{"formula": "Co3Ir", "sg": "Imm2", "case": "(013) facet", "xc": "ML-r2SCAN", "γ_surf [J/m2]": 2.4}
{"formula": "Fe3CdMn12Te16", "sg": "I-4m2", "case": "(111) surface", "xc": "ML-r2SCAN", "γ_surf [J/m2]": 0.4}